Values estimated by a neural network for materials that may not exist (not simulated directly)

Calculations on an a-Hf₀.₇Sn₀.₃O₂/GaN stack with ML-r²SCAN with hybrid band edges (remark: a learned potential made the glass; this method failed a lab check) yield a conduction band discontinuity (Hf₀.₇Sn₀.₃O₂ relative to GaN) of 0.61 eV.

With ML-r²SCAN with hybrid band edges, we obtain for an a-Hf₀.₆Si₀.₄O₁.₇₁N₀.₁₉/single-layer MoSe₂ stack (remark: a learned potential made the glass; this method failed a lab check) a conduction band discontinuity (Hf₀.₆Si₀.₄O₁.₇₁N₀.₁₉ relative to MoSe₂) of 1.89 eV.

Calculations on amorphous Zr0.7Ge0.3O2 on GaN with ML-r²SCAN with hybrid band edges (remark: a learned potential made the glass; this method failed a lab check) yield a conduction band discontinuity (Zr₀.₇Ge₀.₃O₂ relative to GaN) of 1.57 eV.

With ML-r²SCAN with hybrid band edges, we obtain for amorphous Ti0.6Hf0.4O1.71N0.19 on GaN (remark: a learned potential made the glass; this method failed a lab check) a conduction band discontinuity (Ti₀.₆Hf₀.₄O₁.₇₁N₀.₁₉ relative to GaN) of 0.67 eV.

Calculations on an a-B₀.₈Ta₀.₂O₁.₇/4H-SiC stack with ML-r²SCAN with hybrid band edges (remark: a learned potential made the glass; this method failed a lab check) yield a conduction band discontinuity (B₀.₈Ta₀.₂O₁.₇ relative to 4H-SiC) of 1.57 eV.

With ML-r²SCAN with hybrid band edges, we obtain for an a-SiO₁.₄₅N₀.₃₆/GaSb stack (remark: a learned potential made the glass; this method failed a lab check) a conduction band discontinuity (Si₁O₁.₄₅N₀.₃₆ relative to GaSb) of 3.57 eV.

Calculations on an a-Si₀.₉Mg₀.₁O₁.₉/Ge stack with ML-r²SCAN with hybrid band edges (remark: a learned potential made the glass; this method failed a lab check) yield a conduction band discontinuity (Si₀.₉Mg₀.₁O₁.₉ relative to Ge) of 4.27 eV.

Calculations on an a-Hf₀.₉Er₀.₁O₁.₉₅/4H-SiC stack with ML-r²SCAN with hybrid band edges (remark: a learned potential made the glass; this method failed a lab check; 4f levels left out) yield a conduction band discontinuity (Hf₀.₉Er₀.₁O₁.₉₅ relative to 4H-SiC) of 0.82 eV.

With ML-r²SCAN with hybrid band edges, we obtain for an a-Sc₀.₇Hf₀.₃O₁.₆₅/InP stack (remark: a learned potential made the glass; this method failed a lab check) a conduction band discontinuity (Sc₀.₇Hf₀.₃O₁.₆₅ relative to InP) of 2.62 eV.

Calculations on an a-Si₀.₆Sr₀.₄O₀.₉₇N₀.₄₂/GaN stack with ML-r²SCAN with hybrid band edges (remark: a learned potential made the glass; this method failed a lab check) yield a conduction band discontinuity (Si₀.₆Sr₀.₄O₀.₉₇N₀.₄₂ relative to GaN) of 2.35 eV.

With ML-r²SCAN with hybrid band edges, we obtain for an a-Pr₀.₈Hf₀.₂O₁.₆/GaN stack (remark: a learned potential made the glass; this method failed a lab check; 4f levels left out) a conduction band discontinuity (Pr₀.₈Hf₀.₂O₁.₆ relative to GaN) of 1.60 eV.

Calculations on an a-NInO₄/single-layer MoTe₂ stack with ML-r²SCAN with hybrid band edges (remark: a learned potential made the glass; this method failed a lab check) yield a conduction band discontinuity (NInO₄ relative to MoTe₂) of -0.11 eV.

With ML-r²SCAN with hybrid band edges, we obtain for an a-Sc₀.₅Ga₀.₅O₀.₉₁N₀.₃₉/single-layer WS₂ stack (remark: a learned potential made the glass; this method failed a lab check) a conduction band discontinuity (Sc₀.₅Ga₀.₅O₀.₉₁N₀.₃₉ relative to WS₂) of 1.30 eV.

With ML-r²SCAN with hybrid band edges, we obtain for an a-La₀.₆Al₀.₄O₁.₀₉N₀.₂₇/4H-SiC stack (remark: a learned potential made the glass; this method failed a lab check) a conduction band discontinuity (La₀.₆Al₀.₄O₁.₀₉N₀.₂₇ relative to 4H-SiC) of 0.38 eV.

Calculations on an a-Ga₀.₇Ti₀.₃O₁.₄₁N₀.₁₆/single-layer MoTe₂ stack with ML-r²SCAN with hybrid band edges (remark: a learned potential made the glass; this method failed a lab check) yield a conduction band discontinuity (Ga₀.₇Ti₀.₃O₁.₄₁N₀.₁₆ relative to MoTe₂) of 0.45 eV.

With ML-r²SCAN with hybrid band edges, we obtain for an a-Lu₂O₃/single-layer MoTe₂ stack (remark: a learned potential made the glass; this method failed a lab check) a conduction band discontinuity (Lu₂O₃ relative to MoTe₂) of 2.56 eV.

Calculations on amorphous Sc0.6Tb0.4O1.5 on monolayer WS2 with ML-r²SCAN with hybrid band edges (remark: a learned potential made the glass; this method failed a lab check; 4f levels left out) yield a conduction band discontinuity (Sc₀.₆Tb₀.₄O₁.₅ relative to WS₂) of 2.87 eV.

Calculations on an a-Ga₀.₆Hf₀.₄O₁.₇/4H-SiC stack with ML-r²SCAN with hybrid band edges (remark: a learned potential made the glass; this method failed a lab check) yield a conduction band discontinuity (Ga₀.₆Hf₀.₄O₁.₇ relative to 4H-SiC) of -0.08 eV.

Calculations on amorphous Sn0.6Ga0.4Te1.8 on 4H-SiC with ML-r²SCAN with hybrid band edges (remark: a learned potential made the glass; this method failed a lab check) yield a conduction band discontinuity (Sn₀.₆Ga₀.₄Te₁.₈ relative to 4H-SiC) of 0.25 eV.

Calculations on an a-Ge₀.₉Al₀.₁O₁.₉₅/GaN stack with ML-r²SCAN with hybrid band edges (remark: a learned potential made the glass; this method failed a lab check) yield a conduction band discontinuity (Ge₀.₉Al₀.₁O₁.₉₅ relative to GaN) of 1.10 eV.

Calculations on amorphous Sc0.9Ti0.1O1.55 on GaAs with ML-r²SCAN with hybrid band edges (remark: a learned potential made the glass; this method failed a lab check) yield a conduction band discontinuity (Sc₀.₉Ti₀.₁O₁.₅₅ relative to GaAs) of 1.76 eV.

With ML-r²SCAN with hybrid band edges, we obtain for an a-Y₀.₆Ti₀.₄O₁.₇/Ge stack (remark: a learned potential made the glass; this method failed a lab check) a conduction band discontinuity (Y₀.₆Ti₀.₄O₁.₇ relative to Ge) of 2.06 eV.

With ML-r²SCAN with hybrid band edges, we obtain for amorphous Si0.8Sm0.2O1.9 on InP (remark: a learned potential made the glass; this method failed a lab check; 4f levels left out) a conduction band discontinuity (Si₀.₈Sm₀.₂O₁.₉ relative to InP) of 3.90 eV.

With ML-r²SCAN with hybrid band edges, we obtain for an a-Nb₀.₈Ti₀.₂O₂.₀₆N₀.₂₃/4H-SiC stack (remark: a learned potential made the glass; this method failed a lab check) a conduction band discontinuity (Nb₀.₈Ti₀.₂O₂.₀₆N₀.₂₃ relative to 4H-SiC) of -0.42 eV.